Machine-learning estimates, not calculations

crystal	space group	case	theory	migration barrier [eV]
ZnSe	-	vacancy-mediated Sc diffusion on the Zn sublattice, q=-1	surrogate r2SCAN	1.47
ordered zinc-blende In₀.₅Ga₀.₅As	P4̄m2	diffusion of interstitial Fe, q=0	ML-estimated r2SCAN	0.33
corundum Al₂O₃	R3̄c	diffusion of interstitial W, q=+3	ML-r2SCAN	3.34
bixbyite Sc₂O₃	Ia3̄	diffusion of interstitial W, q=+6	ML-r2SCAN	2.33
Si	Fd-3m	Cr migration by the interstitial mechanism, diamond-cubic, charge +3	surrogate HSE06	1.32
zircon-type ZrSiO₄	I4₁/amd	diffusion of interstitial Br, q=+3	ML-estimated r2SCAN	1.09
GaAs	F-43m	Li migration by the vacancy mechanism, zinc-blende, on Ga's site, paired with a vacancy of Ga, charge -5	estimated HSE06	1.83
bixbyite In₂O₃	Ia3̄	diffusion of interstitial Co, q=+1	estimated r2SCAN	0.91
ZnS	F-43m	Ni migration by the vacancy mechanism, zinc-blende, on Zn's site, paired with a vacancy of Zn, charge -1	ML-r2SCAN	1.27
Si3N4	P63/m	Fe migration by the interstitial mechanism, β-phase, charge +2	surrogate HSE06	0.41
rutile SnO₂	P4₂/mnm	diffusion of interstitial N, q=-3	estimated r2SCAN	1.48
ZnTe	-	diffusion of interstitial Mo, q=+3	ML-predicted r2SCAN	1.39
TiO2	I41/amd	Co migration by the interstitial mechanism, anatase, charge +2	ML-r2SCAN	0.78
4H-SiC	P6₃mc	diffusion of interstitial Bi, q=+1	estimated HSE06	2.08
hcp Co	P6₃/mmc	vacancy-mediated Ni diffusion on the Co sublattice	surrogate r2SCAN	0.82
bulk 2H-MoS₂	P6₃/mmc	diffusion of interstitial H, q=+1	estimated r2SCAN	0.55
diamond-cubic C	Fd3̄m	diffusion of interstitial Ag, q=0	estimated HSE06	3.63
ZrO2	P21/c	As migration by the interstitial mechanism, monoclinic, charge +1	ML-estimated r2SCAN	2.73
monoclinic HfO₂	P2₁/c	diffusion of interstitial B, q=+1	ML-r2SCAN	1.24
tetragonal SnO	P4/nmm	diffusion of interstitial K, q=+1	ML-estimated r2SCAN	0.61
AlN	P63mc	Hf migration by the interstitial mechanism, wurtzite, charge +4	ML-estimated HSE06	1.94
LaAlO3	R-3c	N migration by the interstitial mechanism, rhombohedral, charge -1	surrogate r2SCAN	1.33
GeO2	P3121	Cr migration by the interstitial mechanism, α-quartz, charge +1	estimated r2SCAN	0.32
α-quartz SiO₂	P3₂21	diffusion of interstitial B, q=+1	surrogate r2SCAN	1.69